Estimates from a network trained on simulations for possibly hypothetical materials (not first-principles results).

compound & theory & remark & estimated band gap (tail states included) [eV] \\
\hline
amorphous SiScOx (Si:Sc = 66:34) & ML-HSE06 & a learned potential made the glass & 5.62 \\